1. titanium manganese oxide (TiMnO4) (#191): ML-DFT (r2SCAN) shear modulus of elasticity 108 GPa